Approximate values from a learned model for possibly hypothetical materials:

* La5AgZn2 (space group Ibam, #72): ML-r2SCAN predicted band gap 0.00 eV
* Si6H8Se10O10 (space group P-1, #2): ML-r²SCAN+rVV10 predicted band gap 1.82 eV
* LaY5Rh6 (space group Immm): ML-r2SCAN predicted band gap 0.00 eV
* Ni12(NH2)12ClF11 (space group P2_1/c, #14): ML-r2SCAN predicted band gap 1.46 eV